ML-DFT (r2SCAN) predicts that amorphous Al56Ti44 at 2.487 g/cm³ (remark: a learned potential made the glass) has a static relative permittivity ε_r of 17.
ML-DFT (r2SCAN) gives 68.6HfO2-12.4Al2O3-13SiO2-5.9Nb2O5 glass (mol%) (remark: a learned potential made the glass) a static relative permittivity ε_r of 15.
ML-DFT (r2SCAN) gives 54SiO2-22.7Al2O3-23.3MgO glass (mol%) (remark: a learned potential made the glass) a static relative permittivity ε_r of 6.4.
ML-DFT (r2SCAN) predicts that Si0.54Al0.33Zr0.13O0.77N0.71 glass (remark: a learned potential made the glass) has a static relative permittivity ε_r of 10.
ML-DFT (r2SCAN) predicts that amorphous Mo81La19 oxide (remark: a learned potential made the glass) has a static relative permittivity ε_r of 14.
ML-DFT (r2SCAN) predicts that 42.2Y2O3-29.7HfO2-14.1Ta2O5-14.1ZrO2 glass (mol%) (remark: a learned potential made the glass) has a static relative permittivity ε_r of 20.
ML-DFT (r2SCAN) gives B0.69Si0.31O1.183N0.315 glass (remark: a learned potential made the glass) a static relative permittivity ε_r of 4.0.
ML-DFT (r2SCAN) gives amorphous Ti68Y32 oxide (remark: a learned potential made the glass) a static relative permittivity ε_r of 26.
ML-DFT (r2SCAN) gives amorphous Si59Ge16Zr16P9 oxide (remark: a learned potential made the glass) a static relative permittivity ε_r of 5.5.
ML-DFT (r2SCAN) predicts that 66Y2O3·34Sc2O3 glass (remark: a learned potential made the glass) has a static relative permittivity ε_r of 19.
ML-DFT (r2SCAN) gives amorphous Hf52La32Zr16 oxide (remark: a learned potential made the glass) a static relative permittivity ε_r of 22.
ML-DFT (r2SCAN) gives 37.5La2O3-36.8HfO2-9.6Lu2O3-16.2ZrO2 glass (mol%) (remark: a learned potential made the glass) a static relative permittivity ε_r of 23.